Predictions of a model fitted to DFT

Calculations on the β-(InxGa1−x)2O3 (x = 0.125)–β-(AlxIn1−x)2O3 (x = 0.75) heterointerface, pseudomorphic on β-AlIn0.25Ga0.75O3(001) with an ML model of a dielectric-dependent hybrid + spin-orbit coupling (remark: this method failed a lab check) yield a band offset CBM(β-Al1.5In0.5O3) − CBM(β-In0.25Ga1.75O3) of 0.97 eV.
Calculations on trigonal CaZnAlGe2 [#156] with ML-r2SCAN yield an estimated band gap of 0.00 eV.
With ML-HSE06, we obtain for orthorhombic MgSb2Ti3O10 [#38] a total (electronic + ionic) dielectric constant of 25.9.
Calculations on a neutral Sc vacancy in ScNb3Ga16Ir2 [C2/m] (Sc-rich) with ML-r2SCAN yield a formation enthalpy of 2.45 eV.
Calculations on Se-site N (N_Se) in orthorhombic SrLi2SiSe4 [#23] with ML-r²SCAN with HSE06 band edges (remark: further charges may be stable) yield a charge-state transition level (0/−1) referenced to the VBM of 0.45 eV.
Calculations on orthorhombic Pd2NiCd2As [#26] with ML-r2SCAN yield a bulk modulus B_0 of 119 GPa.
With ML-HSE06, we obtain for NaAlGeSe4 [I-4] an estimated band gap of 3.12 eV.
With ML-r2SCAN, we obtain for a single selenium impurity atom in hexagonal Ni [#191] an enthalpy of solution from the pure element of 0.52 eV.
Calculations on a Ge-on-Hg antisite defect (Ge_Hg) in triclinic Mg8Hg3GeS12 [#1] with ML-r²SCAN with HSE06 band edges (remark: further charges may be stable) yield a charge-state transition level (0/−1) referenced to the VBM of 2.01 eV.
With ML-r2SCAN, we obtain for orthorhombic NaHgReO4 [#63] a hole eff. mass of 2.03 mₑ.
Calculations on MnP4 [Cc] with ML-r2SCAN yield a total (electronic + ionic) dielectric constant of 21.8.
With ML-r2SCAN, we obtain for orthorhombic VAgAuSO7 (210) [#62] a specific surface energy of 0.33 J/m2.